Machine-learning estimates, not calculations

ML-estimated r2SCAN+rVV10 run on Be(0001) on Pd2Si(10−11) (Fe2P structure) (remark: this method has passed no lab check, and failed one on pairs that react) finished: ideal work of separation = 2.6 J/m2
ML-estimated r2SCAN+rVV10 run on RbH(110) with a V5Si3(110) overlayer (remark: this method failed a lab check: work of separation) finished: ideal work of separation = 0.9 J/m2